crystal  space group  case  theory  surface energy [J/m²]
Zr9Sn3C8  R-3m  (11-26) surface plane  ML-r2SCAN  1.75
Th3Cd2O  Cmmm  (010) surface plane  ML-r2SCAN  0.99